Machine-learning estimates for real and hypothetical materials (not simulated directly).

We ran ML-r2SCAN+rVV10 on Ti3Se5 in P-1 and found that its B_0 is 58 GPa.